Neural-network predictions

Within ML-r2SCAN, CaSmMgO3Cl [P4/nmm] is found to have a zero point energy of 53.8 meV/atom. Within ML-r2SCAN+rVV10, Ac3YO8 [R-3m] is found to have a zero point energy of 51.3 meV/atom. Within ML-r2SCAN, Cd3S2Se [Cc] is found to have a zero point energy of 29.1 meV/atom. SrCa15Bi32O64 [C2/m] was studied in ML-r2SCAN, where its zero point energy equals 50.1 meV/atom.